AlPd<sub>2</sub> (I4/mmm, no. 139), (112) face
functional: ML-r2SCAN meta-GGA
E<sub>vac</sub> − E<sub>F</sub>: 4.64 eV

As<sub>8</sub>BaO<sub>32</sub>Sr<sub>3</sub>Zr<sub>4</sub> (P-1, no. 2)
functional: ML-HSE06 hybrid DFT
electronic part of the relative permittivity (ε<sub>el</sub>): 2.94

amorphous Al70Y30 oxide
functional: ML-r2SCAN with HSE06's shift
remark: a learned potential made the glass; this method failed a lab check
predicted E<sub>g</sub> (Tauc): 5.77 eV

Fe<sub>3</sub>P<sub>4</sub>Ru<sub>7</sub>Sc<sub>5</sub>Ta<sub>3</sub> (P4mm, no. 99)
functional: ML-r2SCAN meta-GGA
plasma frequency: 2.26 eV

CsGa<sub>3</sub>P<sub>4</sub>Sn (P3m1, no. 156), temperature: 300
functional: ML-r2SCAN+rVV10
isotopically pure average lattice thermal conductivity at 300 K (r2SCAN, BTE): 8.7 W m⁻¹ K⁻¹

Rb4Na2Tl3In3O12 (C2)
functional: ML-r2SCAN meta-GGA
effective mass of a hole (m*<sub>h</sub>): 4.4 m0

GaInN<sub>2</sub> (Pmc2<sub>1</sub>, no. 26), H interstitial defect
functional: ML-HSE06 hybrid DFT
remark: further charges may be stable
(+1/0) defect level above the top of the valence band: 1.58 eV

Ca<sub>2</sub>Ge<sub>2</sub>HfO<sub>10</sub>Ti (P-1, no. 2), substitutional Al on the Ti site
functional: ML-HSE06 hybrid DFT
remark: further charges may be stable
(0/-1) defect level above the top of the valence band: 1.28 eV

La in Ni at 750 K
functional: ML-r2SCAN meta-GGA
free energy of grain boundary segregation: -2.19 eV

HfO<sub>2</sub> with a crystalline Ti<sub>3</sub>Mg overlayer
functional: ML-r2SCAN meta-GGA
remark: a learned potential made the glass; this method failed a lab check
effective metal work function: 3.56 eV

Ag<sub>12</sub>F<sub>26</sub>Se<sub>2</sub>Zn<sub>3</sub> (P2<sub>1</sub>/c, no. 14)
functional: ML-r2SCANh
predicted band gap: 2.29 eV

Mg(0001) on Ti-ended Ti2SC(0001) (211 MAX structure)
functional: ML-r2SCAN+rVV10
remark: this method failed a lab check
ideal work of separation: 2.63 J/m²

CaNi<sub>3</sub>Zn<sub>2</sub> (Cmmm, no. 65)
functional: ML-r2SCAN meta-GGA
plasma frequency: 4.47 eV

Hf<sub>5</sub>P<sub>2</sub>Se<sub>4</sub> in bilayer form
functional: ML-r2SCAN+rVV10
remark: this method failed a lab check
W<sub>sep</sub>: 0.386 J/m²

amorphous Al71Pb15Ti14 oxide
functional: ML-r2SCAN+rVV10
remark: a learned potential made the glass
energy of formation: -3.02 eV per atom

LaSn<sub>2</sub> (Cmcm, no. 63)
functional: ML-r2SCAN meta-GGA
remark: without LO-TO splitting
maximum zone-center phonon frequency (no LO-TO splitting): 155 cm⁻¹

IrMg<sub>8</sub>Pd<sub>2</sub> (Immm, no. 71)
functional: ML-r2SCAN meta-GGA
predicted band gap: 0.00 eV

amorphous (GeO<sub>2</sub>)<sub>0.57</sub>(TiO<sub>2</sub>)<sub>0.27</sub>(TeO<sub>2</sub>)<sub>0.16</sub>
functional: ML-r2SCAN+rVV10
remark: a learned potential made the glass
elastic modulus: 58 GPa

Fr<sub>2</sub>Li<sub>2</sub>P<sub>2</sub>S<sub>6</sub> (C2/m, no. 12)
functional: ML-r2SCAN+rVV10
effective mass of a hole (m*<sub>h</sub>): 1.79 m0

amorphous As12Sb20Ge13S55
functional: ML-r2SCAN+D3
remark: a learned potential made the glass
ΔE<sub>f</sub>: -0.17 eV per atom

OP<sub>4</sub>SSe<sub>4</sub> (R-3m, no. 166), (0001) face, from the bulk band edges
functional: ML-r2SCAN+rVV10
VBM depth below vacuum: 5.34 eV

Si2P2O (P-3m1)
functional: ML-r2SCAN meta-GGA
low-frequency dielectric constant: 7.8

ZnTe/CdS0.3125Te0.6875 on CdTe(001)
functional: ML-HSE06 + SOC
remark: this method failed a lab check
conduction band offset of CdS<sub>0.3125</sub>Te<sub>0.6875</sub> with respect to ZnTe: -0.71 eV